These calculated values have been blurred a little, so none is exact.

We report the approximate r²SCAN interface segregation energy E_seg with respect to bulk Ge for Sb in place of Ge at the interface of GaAs on Ge(001) (0.78×10¹⁴ per cm²) as about -0.1 eV.
The approximate r²SCAN+rVV10 with HSE06 band edges value of the valence band offset ΔEv (positive if lower in MgAl2S4) for MgAl2S4 on ZrSe3 (remark: this method failed a lab check: barrier for holes) is about 0.54 eV.
If you need the E_bind for (Al_Hf–Y_Hf)× from Al_Hf• + Y_Hf′ (isolated defects minus complex) for Al on Hf's site next to Y on Hf's site in monoclinic HfO2 (P21/c) (remark: the host may rearrange around Al_Hf–Y_Hf(0); the host may rearrange around Al_Hf(+1)), approximate PBE0 gives 1.3 eV.
For a missing oxygen atom paired with a nitrogen atom occupying an oxygen lattice site in MgO, we find the approximate r²SCAN E_rel (lowest found at r = 4.21 Å, q = +1, zero at the nearest pair) to be about 0.39 eV.
